Estimates, from a fitted model

# ML-estimated electron affinity [eV]; ML-estimated Debye temperature θ_D [K]; ML-estimated thermal conductivity [W/(cm K)]
Co2Rb7I11: 3.03, 110, 0.0062
Zn0.89Sn1.11N2: 4.63, 440, 0.27
Zr0.85Hf0.15O2: 2.62, 550, 0.040
CH6NGeCl3: 2.88, 210, 0.010
LaNa3P2: 2.36, 340, 0.020
CH6NGeI3: 3.76, 160, 0.011
K0.4Cs0.6Cl (Fm-3m): 0.18, 160, 0.012
BeSiAs2: 4.08, 460, 0.63
AgRb: 1.97, 120, 0.13
LiC2N3: 2.35, 460, 0.08
Ca2Sr4Na2Se7: 1.84, 250, 0.022
CsRb2As: 0.76, 130, 0.0052
SnCdTe3: 4.58, 160, 0.0064
CoI3: 4.43, 120, 0.011
Eu6P12In2Cd3Ge3: 3.59, 270, 0.024
CH6NSn0.25Cu0.75Cl3: 4.00, 250, 0.012